Estimates from a network trained on simulations:

[ML-r²SCAN+U] (10-11) trigonal manganese(II) metavanadate surface in No. 162, from the bulk band edges: ionization energy = 6.90 eV
[ML-r²SCAN+rVV10] (10-10) trigonal Pt2SbTe3 surface in No. 164: surface energy = 0.63 J/m2
[ML-r²SCAN] Fe3Pt4Al in P4/mmm: bulk modulus = 215 GPa
[ML-r²SCAN+rVV10] zirconium disulfide monolayer in contact with zirconium silicon telluride: unrelaxed work of separation = 0.26 J/m²
[ML-r²SCAN] monoclinic Zn4Au3Ti2 in No. 12: predicted band gap = 0.00 eV
[ML-r²SCAN] monoclinic Sr2CdB2O6 in No. 12, at 300 kelvin: isotopically pure lattice thermal conductivity = 2.84 W/(m K)
[ML-r²SCAN+rVV10] (310) cubic CaNa2Cl4 surface in No. 227: ionization energy = 6.96 eV
[ML-r²SCAN] (11-22) hexagonal Mo2Y3Ge3 surface in No. 193: surface energy = 1.50 J/m2
[ML-r²SCAN+rVV10] rhombohedral elemental antimony in No. 166, Sc in dilute solid solution: heat of solution from its element = -0.68 eV
[ML-r²SCAN with HSE06 band edges] VPt/cadmium selenide (000-1) stack (remark: this method failed a lab check): electron barrier = 0.27 eV
[ML-r²SCAN+rVV10] hafnium diselenide monolayer in contact with molybdenum (110): unrelaxed work of separation = 1.57 J/m²
[ML-r²SCAN+rVV10] bilayer PbBi2As4 (remark: this method failed a lab check): work of separation = 0.371 J/m²
[ML-r²SCAN] Co4Ga6O12S in I-43m: formation energy = -1.72 eV/atom
[ML-r²SCAN+rVV10] non-crystalline 76B2O3-24La2O3 (mol%) (remark: a learned potential made the glass): Young's modulus = 61 GPa
[ML-r²SCAN+rVV10 with HSE06 band edges] Si3Ge (112) (P-4m2) [diamond structure (110)] on top of germanium (111) (Fd-3m): valence offset (film less substrate) = -0.45 eV
[ML-r²SCAN] orthorhombic Al6Ag6Ca in No. 71: predicted band gap = 0.00 eV
[ML-HSE06 + spin-orbit coupling] GaAs0.6875Sb0.3125/Al0.25Ga0.75Sb on InAs(110) (remark: this method failed a lab check): hole barrier from the first layer into the second = -0.09 eV
[ML-HSE] K2WO4 in Pnma, (100) surface, from the bulk band edges: ionization energy = 6.66 eV
[ML-r²SCAN+rVV10] film of tin disulfide (0001) (P-3m1) on cadmium chloride (0001) (R-3m) (remark: this method failed a lab check): work of separation = 0.21 J/m²
[ML-r²SCAN] orthorhombic Ir3Rh2Nb3 in No. 47: shear modulus = 136 GPa
[ML-r²SCAN with HSE06 band edges] Sr5Mo2N7 in P-1, P on N's site, in the growth that favours it most (remark: further charges may be stable): formation energy with Fermi level in mid gap = 1.20 eV
[ML-r²SCAN] tetragonal Ni6AgNb in No. 123: bulk modulus = 201 GPa
[ML-r²SCAN with HSE06 band edges] TiB2 on 6H-SiC(000-1) (remark: this method failed a lab check): electron barrier = 0.15 eV
[ML-r²SCAN] monoclinic Cu4GeSb3Pd20 in No. 15, neutral Cu-site vacancy (V_Cu), Cu-rich: formation energy = 0.91 eV
[ML-GGA-PBEsol] Ra4GaAl5MoO16 in I-4m2, (112) surface: ionization energy = 4.48 eV
[ML-r²SCAN] amorphous Sn59Zr30Zn11 oxide (remark: a learned potential made the glass): static dielectric constant = 16.6
[ML-r²SCAN+rVV10] tetragonal Ru3MnSi6 in No. 116: formation energy = -0.46 eV/atom
[ML-r²SCAN] monoclinic LiRhMo2O8 in No. 12: mean electron effective mass = 1.79 m_e
[ML-r²SCAN] AuAlSe2 in R-3: hole mass = 0.80 m_e
[ML-r²SCAN+rVV10] monoclinic Co3O2F4 in No. 14: bulk modulus = 146 GPa
[ML-DD-RSH-CAM] cubic cadmium difluoride in No. 225, F-site vacancy (V_F) (remark: further charges may be stable): transition level above valence band (+1/0) = 7.16 eV
[ML-r²SCAN+rVV10] orthorhombic ScKGeO4 in No. 62: shear modulus = 54 GPa